Estimates, from a fitted model

Columns: ML-estimated formation enthalpy [eV/atom]; ML-estimated melting point [kelvin]
NiSiO3 | -2.38 1771
Al4In2Mo2O15 | -2.56 1621
PdGe2 | -0.34 900
CaGeN6O18 | -0.70 508
Sc6Zn3Ni13Sn3 | -0.49 1537
Mn3Fe2S6O18 | -1.59 941
YSbO4 | -2.70 2086
Li17Al4 | -0.09 580
BaAg2Sc6Te11 | -1.28 1549
Pd25Si9 | -0.63 1495
Ba2HoTaO6 | -3.51 2908
BiS0.96Se0.04Br | -0.57 778
BiSeCl | -0.67 804
Zn2SiS4 | -0.97 1435
Sm6WS12 (R-3) | -1.98 1722
YbHoO3 | -3.86 2639
Cl3N | 0.09 192
Nd2O24Sn3V6 | -2.53 1513
Ce2FeLu3 (Immm) | -0.12 1116
HgICl | -0.53 518
Gd2STe2 | -1.85 1732
DyFO | -4.22 2429
Cs2TaF6 | -3.28 897
LaN5Sn3 | -0.41 1722